Estimated by a model fitted to DFT

| Formula | Symmetry | Case | Functional | Result |
|---|---|---|---|---|
| cubic BN | - | nearest-neighbour pair of one Li atom in an interstitial position and one C atom in place of a host N atom | ML-HSE06 | binding energy (attraction positive) for C_N(0) + Li_i(+1) → C_N–Li_i(+1) 0.5 eV |
| crystalline InGaZnO4, with Ga and Zn ordered in rows | - | extra, interstitial Zn atom beside Cd on the Ga site | ML-HSE06 | equilibrium binding energy at mid-gap 1.24 eV |
| silicon (Si) | - | defect pair of a Na interstitial and a vanadium interstitial | ML-estimated HSE06 hybrid DFT | binding energy (positive if bound) for Fermi level at the conduction band minimum 0.57 eV |
| HfO2 | Pca21 | substitutional W on the Hf site directly beside a vacant O site | ML-HSE06 | E_B (neutral) 0.81 eV |